Estimates, from a fitted model

For each compound: ML-estimated thermal conductivity k [W/m·K]; ML-estimated Youngs modulus [GPa]; ML-estimated Knoop hardness [GPa]; ML-estimated mean atomic volume [Å³]
Cs3Ta3B2O12 1.91 161 8.5 14.27
Tm3Fe5O12 5.4 194 11.1 11.62
CrGeSe3 2.78 54 2.79 22.2
ISb 0.92 21.6 0.68 37.5
ScMg5Sb3 4.21 67 1.88 24.0
Li2Zn(SnSe3)2 1.68 39.4 2.01 25.5
SAgP 1.03 50 1.90 20.1
Ge2Li3Zr2Br5 1.13 59 2.01 21.7
Sm6Hf6Sn2Te23 0.61 58 1.94 30.8
SiAg2Sb2Te3Se3 0.318 29.2 1.18 27.7
CdInSe3 1.26 43.4 1.61 26.8
IF3 (iodine trifluoride) 1.14 22.8 1.65 17.30
Pr2Cu(SeO3)4 (P21/c) 1.78 62 3.59 15.13
CrI2O6 (P2_1) 2.26 63 4.07 14.61
Ge0.8MnO3Si0.2 2.73 129 7.1 11.95
ZnCu2O4 6.5 122 6.9 10.52
CrLi6O6 3.76 92 3.86 9.95
Mg0.2Pt0.8F4 2.14 39.8 3.27 13.07
Cs5SnAs3 0.53 17.3 1.23 40.9
Ce3N4 (I-43d) 4.33 167 10.5 15.55
SrAg2SnSe4 0.494 36.9 1.28 26.5
CrAs3P 4.17 138 5.9 17.85
Mn0.1TeZn0.9 3.98 56 1.40 28.2
Co6ZrC22O22 5.7 35.0 4.84 16.29
MgGa3 45.9 63 2.40 18.65
CuAl1.977Ru0.023O4 9.3 243 14.1 9.41
Ho3GaFe2S8 1.55 83 3.72 20.5
Na3LaTa2S8 0.81 44.9 2.03 23.5
SbHS2 1.90 28.8 0.98 20.3
Nb2PdS6 13.0 63 2.94 18.96
Zn3Si2S6 2.92 57 3.43 20.6
As2Sr3O8 (P2_1/c) 2.34 103 3.84 14.04